Estimated by a model fitted to DFT

According to ML-r2SCAN+rVV10, Ni₃B (011) (Pnma)/Sr₂Si (001) (Pnma) (remark: this method failed a lab check: work of separation) has a work of separation W_sep of 2.6 J m-2.
At the ML-r2SCAN+rVV10 level, Cs₂PtCl₆ (110) (Fm3̄m)/Gd₂Sn₂O₇ (110) (Fd3̄m) shows a work of separation W_sep of 0.5 J m-2.
According to ML-r2SCAN+rVV10, Pt₂B (0001) (P6₃/mmc)/Mo (111) (Im3̄m) has a work of separation W_sep of 4.2 J m-2.
At the ML-r2SCAN+rVV10 level, PtGe (011) (Pnma)/Ag (110) (Fm3̄m) shows a work of separation W_sep of 1.8 J m-2.
According to ML-r2SCAN+rVV10, TiB (210) (Pnma)/Ba₃P₄ (100) (Fdd2) (remark: this method failed a lab check: work of separation) has a work of separation W_sep of 2.2 J m-2.
According to ML-r2SCAN+rVV10, Pt(111) on YSi(111) (CrB structure) (remark: this method has passed no lab check, and failed one on pairs that react) has a work of separation W_sep of 4 J m-2.
According to ML-r2SCAN+rVV10, CaPtO₃ (110) (Cmcm)/LaYO₃ (100) (Pnma) has a work of separation W_sep of 2.1 J m-2.
At the ML-r2SCAN+rVV10 level, Zr₂Se (010) (Pnnm)/La₂O₂Se (0001) (P3̄m1) (remark: this method failed a lab check: work of separation) shows a work of separation W_sep of 1.4 J m-2.